# ML estimates for real and hypothetical materials (not first-principles results)

crystal & space group & functional & optical dielectric constant (imaginary part, 633 nm) \\
\hline
ScCu4P2 & P42/mnm & ML-DFT-r2SCAN & 16 \\
ordered Ba2Mg0.5Zn2.5 & P4/mmm, #123 & ML-DFT-r2SCAN & 12 \\
Pd8Ga15MgSm15Ba & P-4, #81 & ML-DFT-r2SCAN & 21 \\
La8Mg2In intermetallic & C2/m, #12 & ML-DFT-r2SCAN & 23 \\
ScHf3Ir2 intermetallic & Pmc2_1, #26 & ML-DFT-r2SCAN & 18 \\
Cu2Ni7 intermetallic & C2/m, #12 & ML-DFT-r2SCAN & 19 \\
Yb3Rh3Ga8 & Immm & ML-DFT-r2SCAN & 19 \\
lutetium gold carbide (Lu6Au2C) & Fm-3m, #225 & ML-DFT-r2SCAN & 19 \\
scandium niobium iridium telluride (Sc2NbIr3Te3) & Amm2, #38 & ML-DFT-r2SCAN & 14 \\
scandium nickel nitride (Sc3Ni7N2) & R-3m, #166 & ML-DFT-r2SCAN & 16 \\
Sr2Au6In & Fm-3m & ML-DFT-r2SCAN & 16 \\
AuPd2Ga8ZnY2 & P-4m2, #115 & ML-DFT-r2SCAN & 24 \\
ScLaSeO & P4/nmm, #129 & ML-DFT-r2SCAN & 3 \\
V3Mo3Ru & P21/m & ML-DFT-r2SCAN & 34 \\
Zr2CoGa intermetallic & R3m, #160 & ML-DFT-r2SCAN & 22 \\
Zr6PdGa2 intermetallic & P-62m, #189 & ML-DFT-r2SCAN & 23 \\